Output of a DFT surrogate for real and hypothetical materials:

Task: estimate the ML-r2SCAN result for La2IrAgPt4 (Amm2, no. 38).
Answer: Fermi-level density of states 0.412 per eV per atom

Task: estimate the ML-revTPSS result for CPtZn2 (P4/mmm).
Answer: Fermi-level density of states 0.223 per eV per atom